ML estimates for known or invented materials.

When CuRhNi2 (#63) is calculated with ML-DFT (r2SCAN), the C66 is 85 GPa. When LaYTi4Ir2Rh2 (#139) is calculated with ML-DFT (r2SCAN), the C66 is 61 GPa.